# Estimates from a network trained on simulations for real and hypothetical materials

According to ML-r2SCAN, dilute-limit Ni incorporation in hexagonal Hf (P63/mmc) has a heat of solution from its element of 0.69 eV.
According to ML-r2SCAN, glassy Ge0.86Ta0.14O0.83N0.83 (remark: a learned potential made the glass) has a static dielectric constant of 11.6.
At the ML-r2SCAN level, La4BiO4I (C2/m) shows a bulk modulus of 69 GPa.
According to ML-r2SCAN with HSE06 band edges, a film of ZrRuSi on O-terminated diamond(111) (remark: this method failed a lab check) has an electron barrier of 3.83 eV.
At the ML-r2SCAN level, orthorhombic Br2Cd (Pnma) shows a shear modulus of 8.2 GPa.
According to ML-r2SCAN, ScCo4As8 (I4/mmm) has a resistivity at 300 K of 60 μΩ cm.
According to ML-r2SCAN on a learned potential's paths, V_Cu migration in tetragonal Cu2O2Sr (I41/amd) (ion charge: 1, path: the easiest) has a migration barrier of 0.68 eV.
According to ML-r2SCAN+rVV10 with HSE06 band edges, the Si(110)/rhombohedral InSe(0001) heterointerface has a valence offset (film less substrate) of 0.05 eV.
At the ML-r2SCAN+rVV10 level, Ir(111)/Ni2Si(101) (remark: this method failed a lab check) shows a work of separation of 4.51 J/m².
At the ML-r2SCAN+rVV10 level, TaS2/single-layer PtS2 shows a unrelaxed work of separation of 0.29 J/m².
According to ML-r2SCAN+rVV10 with HSE06 band edges, the Pr2O2Se(0001)/monoclinic HfZrO4(001) [ferroelectric hafnia (100)] heterointerface (remark: 4f levels left out) has a valence offset (film less substrate) of 2.17 eV.
At the ML-r2SCAN+rVV10 with HSE06 band edges level, Pnma SrSnO3(010) on Cmc21 SrBi2Ta2O9(100) shows a valence offset (film less substrate) of -0.21 eV.
At the ML-RPBE level, a (0001)-oriented surface of trigonal S2SeTh3 (P-3m1) shows an adsorption energy of O by RPBE of -2.61 eV.
According to ML-r2SCAN, a film of Ta3Hf on amorphous HfSiO4 (remark: a learned potential made the glass; this method failed a lab check) has an effective work function of 4.02 eV.
At the ML-r2SCAN level, Pd solute in Ta at 600 K shows a free energy of segregation to grain boundaries of -0.53 eV.
According to ML-r2SCAN+rVV10, Ir(001)/MoC(10−10) (remark: this method failed a lab check) has a work of separation of 5.70 J/m².
At the ML-r2SCAN level, Sc3AsPt (Cmcm) shows a shear modulus of 45.7 GPa.
At the ML-r2SCAN+rVV10 with HSE06 band edges level, the GaBO3(10-11)/ScAlN2(010) [wurtzite (10-10)] heterointerface, lattice match 2 shows a valence offset (film less substrate) of -2.63 eV.
According to ML-r2SCAN+rVV10, a (0001)-oriented surface of trigonal BiIn2Te (P-3m1) has a work function of 4.69 eV.
According to ML-r2SCAN+rVV10, orthorhombic As5IrSi3Sr (C2221) has a predicted band gap of 0.56 eV.
According to ML-r2SCAN+rVV10, La2CuSnS6 (C2/m) has a formation energy of -1.41 eV per atom.
According to ML-HSE06, monoclinic Ge2S4Tl (P21) has a predicted band gap of 2.70 eV.
According to ML-r2SCAN, Nb3Ge12Rh (Fm-3m) has a predicted band gap of 0.00 eV.
According to ML-r2SCAN+rVV10 with HSE06 band edges, Cd(0001)/NaTaO3(010) has an electron barrier of 0.46 eV.